Pnma GdAlO3(001) on P-3m1 La2O3(0001) by ML-r2SCAN+rVV10 with HSE06 band edges (remark: 4f levels left out) → valence offset (film less substrate) -0.47 eV
Zr3GeO8 (101) (I-42m) on an AlGaN2 (100) (Pmc2_1) [wurtzite (11-20)] substrate, lattice match 2 by ML-r2SCAN+rVV10 (remark: this method failed a lab check) → work of separation 2.21 J/m²
Mg2GaN [P6_3/mmc, #194], (0001) surface plane by an ML model of the study of adsorption in HSE06 (starting from r2SCAN+rVV10's structures) → adsorption energy of S by HSE06 -2.20 eV
Ba4Hf4ZrS2O12 [C2/c, #15] by ML-r2SCAN+rVV10 → shear modulus 79 GPa
aluminum silicon lanthanum yttrium oxide glass (Al0.42Si0.31La0.19Y0.08O1.655) by an ML model of a learned potential → density 3.66 g/cm³
SrGeO3/Ba0.5Sr0.5Sn0.75Ge0.25O3 on KTaO3(001) by an ML model of a dielectric-dependent hybrid with spin–orbit coupling (remark: this method failed a lab check) → hole barrier from the first layer into the second 0.58 eV
Co4TiRe2O12 [Amm2, #38] by ML-HSE → estimated band gap 1.50 eV
Ga2Ca2YTe4 [C2/m], (20-1) surface by an ML model of the study of adsorption in HSE06+D4 (starting from r2SCAN+rVV10's structures) → adsorption energy of S by HSE06+D4 -1.00 eV
non-crystalline Mo-Ga-Ta (34 at.% Ga and 22 at.% Ta, balance Mo) by ML-r²SCAN (remark: a learned potential made the glass; the modulus is about 15% above a fully relaxed glass's) → Young's modulus 157 GPa
NiAl2GeO6 [P21/c] by ML-r2SCAN+U → bulk modulus 216 GPa
Ca2MnSe3 [Cmcm, #63] by ML-r2SCAN+rVV10 → hole mass 2.92 m_e
Cs2SeS [P31m] by ML-r²SCAN → static dielectric constant 5.96
ZnTe/Hg0.125Zn0.875S0.375Te0.625 heterojunction (substrate: ZnTe(001)) by ML-HSE06 with spin–orbit coupling (remark: this method failed a lab check) → hole barrier from the first layer into the second 0.12 eV
antiperovskite Mg3PN by ML-GW (G₀W₀@r2SCAN) → estimated band gap 3.01 eV
Dy5Ga3 [I4/mcm, #140] by ML-r²SCAN (remark: 4f levels left out) → estimated band gap 0.00 eV
BL VCl2 by ML-r2SCAN+rVV10 (remark: this method failed a lab check) → work of separation 0.203 J/m²